# Predictions of a model fitted to DFT for real and hypothetical materials (not first-principles results)

We ran ML-r2SCAN meta-GGA on Mg4Y2S6O25 (P-3) and found that its vibrational free energy (1000 K) is -149 meV/atom.